Estimated by a model fitted to DFT

formula  functional  remark  work of separation [J/m²]
cubic CoSi2 (110)/monoclinic InTaO4 (110) interface  ML-estimated r2SCAN+rVV10  this method failed a lab check: work of separation  1.6
orthorhombic Ba2PdF6 (100)/tetragonal FeGa3 (001) interface  ML-estimated r2SCAN+rVV10  -  0.9
cubic CoSi2 (110)/cubic Cs2GeF6 (110) interface  ML-estimated r2SCAN+rVV10  this method failed a lab check: work of separation  0.5
tetragonal VNi3 (112)/fcc Pt (111) interface  ML-estimated r2SCAN+rVV10  -  5
half-Heusler TmNiSb (100)/tetragonal GeO2 (100) interface  ML-estimated r2SCAN+rVV10  -  1.6
orthorhombic SrSn (001)/MAX-phase V2GaC (0001) interface  ML-estimated r2SCAN+rVV10  -  2.2
Fm-3m BaTe(100) on R-3m Ba2NF(10-14)  ML-estimated r2SCAN+rVV10  -  0.5
orthorhombic Sr2Ta2O7 (010)/fluorite CaF2 (110) interface  ML-estimated r2SCAN+rVV10  -  1.5
B2 ErMg (110)/cubic SrZrO3 (110) interface  ML-estimated r2SCAN+rVV10  this method failed a lab check: work of separation  1.8
Fm-3m Pb(111) on Pnma TcP3(100)  ML-estimated r2SCAN+rVV10  this method failed a lab check: work of separation  1.2
tetragonal NbAs (001)/rhombohedral PtTe (0001) interface  ML-estimated r2SCAN+rVV10  -  2.5
β-ZrMo2O8 (20-1)/trigonal ZrSe2 (0001) interface  ML-estimated r2SCAN+rVV10  -  0.2